- P-4m2 AlInAs2(001) [zincblende (100)] on Fd-3m ZnGa2O4(100), fit 2: ML-r²SCAN+rVV10 (remark: this method failed a lab check) work of separation W_sep 1.62 J/m^2